Estimates for ideal, clean interfaces

formula	theory	remark	interfacial work of separation [J/m2]
P-3m1 Zr5Te6(11-20)/Pm-3n Mo3Si(100)	estimated r2SCAN+rVV10	-	2.88
Fd-3m LaRu2(110)/P4mm PbTiO3(100)	estimated r2SCAN+rVV10	this method failed a lab check: work of separation	2.16
Pm-3m ZrIr3(111)/Pmc2_1 AlInN2(010) [wurtzite (10-10)]	estimated r2SCAN+rVV10	this method failed a lab check: work of separation	2.73
Pm-3m FeCo(110)/I4_1/amd YSi2(103)	estimated r2SCAN+rVV10	-	3.23
P6_3/mmc Cr2AlC(0001)/P6_3/mmc NbSe2(0001)	estimated r2SCAN+rVV10	-	2.7
Cmcm ScSi(111) on P21/m HfS3(001)	estimated r2SCAN+rVV10	this method failed a lab check: work of separation	0.99
Pm-3m PdCu3(100)/Pm-3m SrZrO3(100)	estimated r2SCAN+rVV10	this method failed a lab check: work of separation	1.5
P3_121 IrGe4(0001)/P2_13 CoSi(111)	estimated r2SCAN+rVV10	-	3.78
I-4 ZnIn2Te4(100) on Fd-3m ZnRh2O4(100)	estimated r2SCAN+rVV10	-	1.38
P-3m1 Ag2BaS2(0001) on R-3m B(10-11)	estimated r2SCAN+rVV10	-	1.7
P-3m1 Ta2C(10-10)/R-3 Mo3Te4(10-11)	estimated r2SCAN+rVV10	-	2.49
F-43m CdTe(110)/R-3m NaTmS2(0001)	estimated r2SCAN+rVV10	-	0.27
Im-3m Ta(111)/Cmme Pb2OClF(010)	estimated r2SCAN+rVV10	this method failed a lab check: work of separation	1.04
interface between Al(001) and ZrO2(101) (tetragonal zirconia structure)	estimated r2SCAN+rVV10	this method failed a lab check: a work of adhesion's change between two substrates	0.87
Pm-3m LaCd(111) on P42/mnm GeO2(100)	estimated r2SCAN+rVV10	this method failed a lab check: work of separation	2.24
I4/mmm Ca4Bi2O(001)/P-3m1 Ho2O2Se(0001)	estimated r2SCAN+rVV10	-	0.6
Fd-3m LaPt2(110)/P6_3/mmc Nb2AlC(0001)	estimated r2SCAN+rVV10	-	4.15
Pm-3m ZrRu(100)/P-4m2 AlGaAs2(100) [zincblende (110)]	estimated r2SCAN+rVV10	this method failed a lab check: work of separation	3.21
Fm-3m Ag(110)/R-3m BaGeF6(01-12)	estimated r2SCAN+rVV10	this method failed a lab check: work of separation	0.55
P6_3/m Ba4Ta2O9(10-10)/F-43m NbFeSb(110)	estimated r2SCAN+rVV10	-	0.84
Pnma SrNbO3(010)/Fm-3m NbN(100)	estimated r2SCAN+rVV10	-	1.73
Fm-3m Au(111)/Pnma Pt3Ge2(100)	estimated r2SCAN+rVV10	-	2.63
C2/m Ni3Sn4(20-1)/I-42d AgAlSe2(110)	estimated r2SCAN+rVV10	this method failed a lab check: work of separation	0.94
Fm-3m BaO(100)/Pa-3 RuTe2(100)	estimated r2SCAN+rVV10	-	0.42